ML-HSE06 predicts that triclinic Ca(H2SO4)2·H2O (P-1, triclinic) has an ε_∞ of 2.28.